We used a machine-learned model to estimate what the named method would give for every value below; these are not calculations or measurements. Some random noise has been added.

Property: pair binding strength (energy by which the neutral pair lies below its separate neutral constituents); system: one Sc atom in place of a host La atom and the Fe interstitial in adjacent positions in the La2O3 lattice; estimated HSE06 value: 2.0 eV.
Entry for Sc at an interstitial site captured by a vacancy on the C sublattice in 4H-SiC: estimated HSE06 binding energy (drop in energy from two distant neutral defects to one neutral pair) = 3.16 eV.
Estimated segregation energy per atom (most stable interface position minus a position inside the semiconductor) for Be at a site normally held by Ge at the interface between Y5Ge3 (Mn5Si3 type) and Ge(111) (remark: an idealized interface) (estimated r2SCAN): -0.9 eV.
Question: For Pt(001) deposited over O at 10.9 atoms per nm² on Pd-ended delafossite-type PdCoO2(0001) (remark: not checked against measurements), what is the work of separation after relaxation in estimated r2SCAN? Answer: 2.21 J/m2.
What does estimated HSE06 give for the binding energy (energy released when two neutral defects form a neutral pair) of SiGe with the Nb interstitial sitting right next to a single H atom replacing Ge? 2.38 eV.
Using estimated r2SCAN, we find that the segregation energy (minimum dopant energy over interface sites minus its energy within the semiconductor) for a single Mg atom replacing Si at the interface of Si(001) with an overlayer of Zr6FeAl2 (remark: an idealized interface) is about -3.01 eV.
The predicted neutral-pair binding energy for the nearest-neighbour pair of Zn on the Ga sublattice and a vacancy left by a missing In atom in InGaAs2 (P-4m2), using estimated HSE06, is about 0.2 eV.
System: a defect pair in silicon with one Cd atom in place of a host Si atom next to Nb substituting for Si (remark: all defects neutral); functional: estimated HSE06; defect-pair binding energy: 1.3 eV.
Property: pair stabilization energy (energy saved by combining two neutral defects into a neutral complex); system: a pair of adjacent defects in Y2O3 comprising a single Nb atom replacing Y and substitutional Pt on the Y site; estimated HSE06 value: 1.44 eV.
Turning to the Br_O substitutional defect immediately neighbouring the Si_O substitutional defect in rhombohedral LaAlO3, the estimated HSE06 neutral binding energy (referenced to the two isolated neutral defects, positive if pairing is favoured) amounts to about 3.2 eV.
[estimated HSE06] The neutral binding energy (referenced to the two isolated neutral defects, positive if pairing is favoured) for one C atom in place of a host As atom directly beside Ru at an interstitial site in GaAs is 1.2 eV.
